Surrogate-model predictions

Q: What does surrogate r2SCAN+rVV10 give for a C2 Ni5Ge3(100)/P6/mmm SrPd5(0001) stack?
A: The ideal work of separation is 3.4 J m⁻².

Task: estimate the surrogate r2SCAN+rVV10 result for a R3m InSe(0001)/P6_3/mmc BaAgP(0001) stack.
Answer: ideal work of separation 0.52 J m⁻²

Task: estimate the surrogate r2SCAN+rVV10 result for a Pm-3m AuZn(111)/Pnnm PtO2(010) stack (remark: this method failed a lab check: work of separation).
Answer: ideal work of separation 3.02 J m⁻²